Machine-learning estimates, not calculations

ML-estimated HSE06 run on 4H-silicon carbide, arsenic–beryllium complex (As_Si–Be_i) finished: complex binding energy (As_Si^• + Be_i^× → (As_Si-Be_i)^•, isolated defects minus complex) = 0.23 eV
ML-HSE06 run on wurtzite ZnO, complex formed by a potassium-on-zinc substitution and a gallium-on-zinc substitution finished: complex binding energy (E_F at midgap, isolated defects minus complex) = 0.57 eV
surrogate HSE06 run on bixbyite In2O3 (Ia-3), F on O's site next to Li on In's site finished: complex binding energy (F_O^• + Li_In^• → (F_O-Li_In)^••, isolated defects minus complex) = 0.33 eV
ML-predicted r2SCAN run on silica (P3221, no. 154), migration of the hydrogen interstitial, α-quartz, q=+1 finished: migration barrier = 0.47 eV
surrogate HSE06 run on hafnium oxide (Pca21, no. 29), carbon–tin complex (CO–SnHf) finished: complex binding energy (C_O^•••• + Sn_Hf^× → (C_O-Sn_Hf)^••••, isolated defects minus complex) = 1.02 eV
ML-HSE06 run on sinoite (disilicon dinitride oxide), fluorine–iodine complex (FN–IO) finished: complex binding energy (F_N^× + I_O′ → (F_N-I_O)′, isolated defects minus complex) = 1.9 eV
estimated HSE06 run on α-Al2O3 (R-3c), Be on Al's site next to Cl on O's site (remark: shallow levels aren't counted) finished: (+1/0) donor level below the conduction band = 7.28 eV
ML-estimated HSE06 run on diamond cubic Si (Fd-3m), vanadium (V, which isn't a vacancy) on Si's site next to interstitial Fe (remark: shallow levels aren't counted) finished: (+1/0) donor level above the valence band = 0.66 eV
estimated HSE06 run on cubic yttrium oxide, selenium–hydrogen complex (Se_O–H_i) finished: complex binding energy (Se_O^•• + H_i^• → (Se_O-H_i)^•••, isolated defects minus complex) = -0.24 eV
ML-HSE06 run on baddeleyite (zirconia), hydrogen–zirconium complex (H_i–Zr_i) finished: complex binding energy (H_i′ + Zr_i^•• → (H_i-Zr_i)^•, isolated defects minus complex) = 1.35 eV
ML-predicted HSE06 run on cubic cadmium telluride, bromine–oxygen complex (BrTe–OTe) finished: complex binding energy (Br_Te^• + O_Te^× → (Br_Te-O_Te)^•, isolated defects minus complex) = 0.16 eV
ML-estimated HSE06 run on molybdenite (molybdenum disulfide) (P63/mmc, no. 194), rhenium–tin complex (ReMo–SnMo) finished: complex binding energy (Re_Mo^• + Sn_Mo′′ → (Re_Mo-Sn_Mo)′, isolated defects minus complex) = 0.85 eV
ML-predicted HSE06 run on alpha-quartz germanium dioxide, chlorine–nickel complex (Cl_i–Ni_i) (remark: shallow levels aren't counted) finished: (+2/+1) double donor level above the valence band = 1.52 eV
estimated r2SCAN run on aluminum nitride (P63mc, no. 186), migration of the arsenic interstitial, wurtzite, q=+1 finished: migration barrier = 1.17 eV
estimated HSE06 run on tetragonal strontium titanate (I4/mcm, no. 140), silver–lithium complex (Ag_Sr–Li_i) (remark: shallow levels aren't counted) finished: (+1/0) donor level above the valence band = 0.64 eV
surrogate HSE06 run on rutile SnO2 (P42/mnm), interstitial Cr next to interstitial K (remark: shallow levels aren't counted) finished: (+3/+2) triple donor level below the conduction band = 0.84 eV
ML-predicted HSE06 run on ZB gallium arsenide, chlorine–strontium complex (ClAs–SrGa) finished: complex binding energy (E_F at the VBM, isolated defects minus complex) = 1.27 eV
estimated HSE06 run on A-type lanthanum oxide, phosphorus–tellurium complex (PLa–TeO) finished: complex binding energy (P_La^•• + Te_O^•••• → (P_La-Te_O)^••••••, isolated defects minus complex) = 0.86 eV
ML-estimated r2SCAN run on HfSiO4 (I41/amd), Ni migration by the interstitial mechanism, zircon-type, charge +1 finished: migration barrier = 0.35 eV
surrogate HSE06 run on h-boron nitride, titanium–vacancy complex (TiB–VB) finished: complex binding energy (Ti_B^• + V_B^× → (Ti_B-V_B)^•, isolated defects minus complex) = 2.42 eV
ML-estimated HSE06 run on cubic scandium oxide, boron–chlorine complex (BSc–ClO) finished: complex binding energy (B_Sc′ + Cl_O^× → (B_Sc-Cl_O)′, isolated defects minus complex) = 2.19 eV
ML-HSE06 run on wurtzite beryllium oxide (P63mc, no. 186), phosphorus–vacancy complex (PBe–VBe) (remark: shallow levels aren't counted) finished: (+1/−1) transition level above the valence band = 4.41 eV
estimated r2SCAN run on yttrium fluoride (Pnma, no. 62), migration of the germanium interstitial, orthorhombic, q=+4 finished: migration barrier = 1.92 eV
ML-HSE06 run on cuprous oxide (Pn-3m, no. 224), migration of the antimony interstitial, cuprite, q=+3 finished: migration barrier = 0.86 eV